Surrogate-model predictions for materials that may not exist (not calculations)

formula & symmetry & method & result \\
\hline
ZnVMn & Amm2 & ML-r2SCAN meta-GGA & bulk resistivity times mean free path along the axis where the product is largest 37.8 ×10⁻¹⁶ Ω m² \\
Ce2NCl3 & Ibam & ML-HSE06 hybrid DFT & predicted min. direct gap 3.81 eV \\
Ba6Mg23Si & Fm-3m & ML-r2SCAN meta-GGA & lowest bare plasma energy over all polarisations 1.90 eV \\
Zn2OSe(112) & P-4m2 & ML-r2SCAN+rVV10 & predicted forbidden gap width at the crystal surface 0.91 eV \\